# ML estimates for real and hypothetical materials

[ML-DFT-r2SCAN] CaZrO3 [R3c], at 300 K: isotopically pure lattice thermal conductivity = 8 W/(m K)
[ML-r²SCAN+U] NaTiF4 [P21/c], at 300 K: isotopically pure lattice thermal conductivity = 1.9 W/(m K)
[ML-r²SCAN+rVV10] K2SrCeSe4 [P2/m], at 300 K: isotopically pure lattice thermal conductivity = 2.9 W/(m K)
[ML-DFT-r2SCAN] Ba3NaZr3BiO12 [R-3c], at 300 K: isotopically pure lattice thermal conductivity = 3.0 W/(m K)
[ML-DFT-r2SCAN] Na2AuP [Cmcm], at 300 K: isotopically pure lattice thermal conductivity = 1.5 W/(m K)
[ML-r²SCAN+rVV10] ThTe2 [P-3m1], temperature: 300: mean lattice thermal conductivity with one isotope of each element at 300 K by the Boltzmann equation in r2SCAN = 5 W/(m K)
[ML-DFT-r2SCAN] ZnAl2SiP4 [I-42m], temperature: 300: mean lattice thermal conductivity with one isotope of each element at 300 K by the Boltzmann equation in r2SCAN = 36 W/(m K)
[ML-DFT-r2SCAN] ScTh2PN2S [R3m], at 300 K: isotopically pure lattice thermal conductivity = 11 W/(m K)